Estimated by a model fitted to DFT

Within surrogate r2SCAN+rVV10, Ni(001) in contact with ZrO2-terminated cubic perovskite-structured BaZrO$_3$(001) (remark: this method failed a lab check: a work of adhesion's change between two substrates) is found to have a work of separation of 1.65 J/m².
Within surrogate r2SCAN+rVV10, a La$_2$GeI$_2$(0001) [R$\bar{3}$m]/Cu$_2$SiSe$_3$(010) [Cc] junction is found to have a work of separation of 0.2 J/m².
a W$_2$C(010) [Pbcn]/Al$_2$O$_3$(01$\bar{1}$2) [R$\bar{3}$c] junction was studied in surrogate r2SCAN+rVV10 (remark: this method failed a lab check: work of separation), where its work of separation equals 2.86 J/m².
Within surrogate r2SCAN+rVV10, a MnIr(112) [P4/mmm]/BiOCl(001) [P4/nmm] junction (remark: this method failed a lab check: work of separation) is found to have a work of separation of 0.71 J/m².